formula	symmetry	case	method	remark	result
amorphous iron-carbon-oxygen (68 at.% Fe, 19 at.% C and 13 at.% O, ρ = 2.239 g/cm³)	-	-	ML-r²SCAN+rVV10	a learned potential made the glass	formation energy 0.0 eV per atom
La3Ti on amorphous SiO2	-	-	ML-r2SCAN meta-GGA	a learned potential made the glass; this method failed a lab check	metal gate effective work function 3.1 eV
Sr2CuGa	P2_1/m	Ga–Cu exchange defect, charge: 0	ML-r2SCAN meta-GGA	-	defect formation energy E_form of a closely spaced antisite pair 0.3 eV
amorphous Ti69W20Se11	-	-	ML-r²SCAN with HSE06's shift	a learned potential made the glass; this method failed a lab check	estimated Tauc gap energy ET 2.9 eV
Os/AlGaSb2(110) metal-semiconductor junction	-	-	ML-r2SCAN meta-GGA	-	specific interfacial energy 1.4 J/m2
Pnma Ca3SiO(100) on Fd-3m Ge(110), fit 3	-	-	ML-r²SCAN+rVV10 with HSE06 band edges	-	valence band discontinuity ΔEv (positive if higher in Ca3SiO) -0.1 eV
a-Hf-La-Sr-Nb-O (cation ratio Hf:La:Sr:Nb = 54:26:13:7)	-	-	ML-r²SCAN with HSE06's shift	a learned potential made the glass; this method failed a lab check	estimated Tauc gap energy ET 4.9 eV
ordered Ta0.5Nb0.5Tc	Fm-3m	-	ML-r2SCAN meta-GGA	-	intrinsic resistivity at 300 K 7 μΩ-cm